formula & space group & theory & spectral width of the hyperbolic regime [eV] \\
\hline
TiRhZn$_{2}$ intermetallic & P2$_{1}$/m, no. 11 & ML-DFT (r2SCAN) & 0.000 \\
Zr3TiC4 & R-3m & ML-DFT (r2SCAN) & 0.000 \\
MgAu5In & Pm & ML-DFT (r2SCAN) & 0.000 \\
ScLaAgPd intermetallic & Pmmm, no. 47 & ML-DFT (r2SCAN) & 0.000 \\
Rh$_{8}$WBi$_{2}$ intermetallic & Immm, no. 71 & ML-DFT (r2SCAN) & 0.000 \\
hafnium sulfide Hf$_{2}$S$_{3}$ & P2$_{1}$/m, no. 11 & ML-DFT (r2SCAN) & 0.000 \\
CaSc$_{2}$Au$_{2}$Ga$_{2}$ intermetallic & R$\bar{3}$m, no. 166 & ML-DFT (r2SCAN) & 0.000 \\
ScTi2Mn & Cmcm & ML-DFT (r2SCAN) & 0.000 \\
TiLa & Cmmm & ML-DFT (r2SCAN) & 0.000 \\
BaRuGaY intermetallic & P4/nmm, no. 129 & ML-DFT (r2SCAN) & 0.000 \\
Li$_{4}$Sb$_{3}$Se$_{8}$ & R$\bar{3}$m, no. 166 & ML-r2SCAN+rVV10 & 0.001 \\
Mn$_{5}$Ru$_{3}$ intermetallic & Cmmm, no. 65 & ML-DFT (r2SCAN) & 0.000 \\
ZnAu2Bi2 & I4/mmm & ML-r2SCAN+rVV10 & 0.000 \\
ZrAgZn$_{6}$ intermetallic & Cmmm, no. 65 & ML-DFT (r2SCAN) & 0.000 \\
Mg3ZrRh4 & R-3m & ML-DFT (r2SCAN) & 0.000 \\
Nd$_{4}$Rh$_{2}$Zn$_{3}$ intermetallic & P$\bar{3}$m1, no. 164 & ML-DFT (r2SCAN) & 0.000 \\
BaPd$_{2}$GeZn$_{2}$ & Cmcm, no. 63 & ML-DFT (r2SCAN) & 0.000 \\
YZrNi$_{2}$Sn$_{2}$ intermetallic & R3m, no. 160 & ML-DFT (r2SCAN) & 0.000 \\
Ca$_{8}$CuGe$_{4}$Pd$_{7}$ & Pmn2$_{1}$, no. 31 & ML-DFT (r2SCAN) & 0.011 \\
Y$_{4}$ScIn$_{2}$ intermetallic & R$\bar{3}$m, no. 166 & ML-DFT (r2SCAN) & 0.000 \\
Zr$_{3}$NiIr$_{2}$V$_{2}$Ga & Amm2, no. 38 & ML-DFT (r2SCAN) & 0.000 \\
copper magnesium tin selenide CuMg$_{2}$SnSe$_{4}$ & I$\bar{4}$2m, no. 121 & ML-r2SCAN+rVV10 & 0.289 \\
Mg5ZrSn5BiSb2 & P63mc & ML-DFT (r2SCAN) & 0.000 \\
Y$_{9}$AlGe$_{3}$Pd$_{3}$ & Cm, no. 8 & ML-DFT (r2SCAN) & 0.000 \\
magnesium zirconium mercury boride MgZrHgB$_{3}$ & P$\bar{3}$m1, no. 164 & ML-DFT (r2SCAN) & 0.024 \\
ScCuAl intermetallic & P$\bar{6}$2m, no. 189 & ML-DFT (r2SCAN) & 0.031 \\
PdP4 & C2/m & ML-DFT (r2SCAN) & 0.000 \\
Y$_{7}$Sc$_{3}$Mn$_{2}$In$_{8}$ intermetallic & Pmc2$_{1}$, no. 26 & ML-DFT (r2SCAN) & 0.000 \\
CuAuIr & Cmcm & ML-DFT (r2SCAN) & 0.000 \\
titanium hafnium zirconium arsenide TiHf$_{2}$ZrAs$_{4}$ & P2/m, no. 10 & ML-DFT (r2SCAN) & 0.000 \\
AcRuGe & P4/nmm & ML-r2SCAN+rVV10 & 0.000 \\
Ni$_{5}$In intermetallic & P6/mmm, no. 191 & ML-DFT (r2SCAN) & 0.000 \\